Estimated by a model fitted to DFT

Compound	Theory	Work of separation [J/m²]
Pnma Sb2S3(100) on P21/m Bi2In4S9(001)	ML-estimated r2SCAN+rVV10	0.5